# Surrogate-model predictions (not simulated directly)

At the ML-r²SCAN level, La2NH2 in P-3m1 shows a room-temperature resistivity of 37.2 micro-ohm cm.